Ca5Bi3F [I4/mcm, No. 140], hydrogen interstitial | ML-r2SCAN+rVV10 with HSE06 band edges (remark: further charges may be stable) | acceptor level (0/-1) above Ev 0.00 eV
VB on ZnO(0001) | ML-r2SCAN with HSE06 band edges (remark: this method failed a lab check) | φBn -0.68 eV
Na3Sc4Ni3P6S24(20-3) surface [C2/m, No. 12] | ML-r2SCAN | surface energy per unit area 0.22 J/m2
PaWN2 [R-3m, No. 166] | ML-r2SCAN | bulk modulus B0 286 GPa
N34Y66 glass | ML-r2SCAN (remark: a learned potential made the glass; the modulus is about 15% above a fully relaxed glass's) | modulus of elasticity in tension 74 GPa
Si0.68Y0.16Zr0.16OxNy glass (N/(N+O) = 0.33) | ML-r2SCAN+rVV10 (remark: a learned potential made the glass) | modulus of elasticity in tension 121 GPa
AgGaSiS4 [I-4, No. 82], nickel replacing gallium | ML-r2SCAN with HSE06 band edges (remark: further charges may be stable) | acceptor level (0/-1) above Ev 1.20 eV
β-Al1.25In0.25Ga0.5O3/β-AlGa0.5In0.5O3 heterojunction, pseudomorphic on β-AlGaO3(001) | an ML model of a dielectric-dependent hybrid+SOC (remark: this method failed a lab check) | barrier height for electrons going from β-Al1.25In0.25Ga0.5O3 to β-AlIn0.5Ga0.5O3 -0.62 eV
2L-W2CS2 | ML-r2SCAN+rVV10 (remark: this method failed a lab check) | W_sep 0.371 J/m2
Al2Ge2O7 [Pmma, No. 51] | ML-r2SCAN | mh* 3.4 m_0
C6H5AlO6P2 [P21/c] | ML-HSE06 | estimated energy band gap 4.90 eV
MgVB4(0001) surface [P6/mmm, No. 191] | ML-RPBE | CO adsorption energy (RPBE) -0.78 eV
Mg8AuZn2(100) surface [C2/m, No. 12] | ML-r2SCAN | adsorption energy E_ads of F at the r2SCAN level -2.45 eV
C28H22I2CuN6O2S2 [P-1, No. 2] | ML-r2SCAN+rVV10 | estimated energy band gap 1.24 eV
MnI3Rb [I-4, No. 82] | ML-r2SCAN+rVV10 | bulk modulus B0 12.8 GPa
CuAu(101) on HfO2(210) (polar orthorhombic hafnia structure) | ML-r2SCAN+rVV10 with HSE06 band edges | φBn 2.97 eV